Predictions of a model fitted to DFT.

ML-r²SCAN+rVV10 with HSE06 band edges predicts that cubic Na2Te(110) covered by cubic Al(111) (remark: this method failed a lab check) has an electron barrier height of 0.72 eV.
ML-r²SCAN+rVV10 with HSE06 band edges gives hexagonal SrTa4O11(10-12) covered by tetragonal MoSi2(001) (remark: this method failed a lab check) an electron barrier height of 0.94 eV.
ML-r²SCAN+rVV10 with HSE06 band edges predicts that Fm-3m Al(100) on C2/c SnNb2O6(100) (remark: this method failed a lab check) has an electron barrier height of 0.79 eV.
ML-r²SCAN+rVV10 with HSE06 band edges predicts that rhombohedral CrBr3(0001) covered by cubic TiW(111) [bcc (111)] (remark: this method failed a lab check) has an electron barrier height of 0.81 eV.
ML-r²SCAN+rVV10 with HSE06 band edges predicts that rhombohedral CdCl2(0001) covered by tetragonal Ti5Si4(001) (remark: this method failed a lab check) has an electron barrier height of 0.40 eV.
ML-r²SCAN+rVV10 with HSE06 band edges predicts that Pnma Ni2Si(001) on C2/m Al2O3(100) (remark: this method failed a lab check) has an electron barrier height of 2.42 eV.
ML-r²SCAN+rVV10 with HSE06 band edges predicts that monoclinic ZrO2(110) covered by tetragonal NbP(103) (remark: this method failed a lab check) has an electron barrier height of 1.83 eV.
ML-r²SCAN+rVV10 with HSE06 band edges predicts that hexagonal MoTe2(0001) covered by cubic Rh(111) (remark: this method failed a lab check) has an electron barrier height of 0.48 eV.